crystal & space group & method & remark & estimated E_g [eV] \\
\hline
CsSrCl3 & P63/mmc & ML-HSE & - & 6.41 \\
ScUO4 & P21/c & ML-HSE & - & 3.59 \\
Na2CdNb6Cl18 & R-3 & ML-HSE & - & 1.58 \\
MgCrV3S8 & R3m & ML-HSE & - & 0.99 \\
Rb3Mg2Cd3GeCl15 & P-3m1 & ML-HSE & - & 3.91 \\
KMg2TiCl6 & P-1 & ML-HSE & - & 2.93 \\
Sr4Ca2Te3H6 & P1 & ML-HSE & - & 2.92 \\
LaScTe4 & Pmmn & ML-HSE & - & 0.00 \\
Sr4Rh & Cmmm & ML-HSE & - & 0.00 \\
TlAl9(OH)10F20 & P-1 & ML-HSE & - & 5.13 \\
NdTaPoO6 & P21212 & ML-HSE & 4f levels left out & 4.16 \\
Ca2TaN3 & Cmc21 & ML-HSE & - & 3.82 \\
HoTa3O6 & P-1 & ML-HSE & 4f levels left out & 0.94 \\
Sr3TiSn2F18 & P312 & ML-HSE & - & 6.57 \\
La5RhTe4 & I4/mmm & ML-HSE & - & 0.00 \\
AcAgAsF & P4/nmm & ML-HSE & - & 0.60 \\
Li3Pa3Cr6Te24WO3 & P-1 & ML-HSE & - & 0.05 \\
Y2TlCr2Te7 & P21/m & ML-HSE & - & 0.00 \\
Ca3Co(SeO3)4 & I41/a & ML-HSE & - & 4.83 \\
MnP4 & C2/c & ML-HSE & - & 1.36 \\
SrHg2CdF8 & I-4m2 & ML-HSE & - & 4.01 \\
AuIr5Rh8 & F-43m & ML-HSE & - & 0.00 \\
Li4HgAlAs3 & Cm & ML-DD-RSH-CAM with spin-orbit coupling & - & 1.20 \\
Ba4GeN4 & P-1 & ML-DD-r2SCANH with spin-orbit coupling & - & 1.83 \\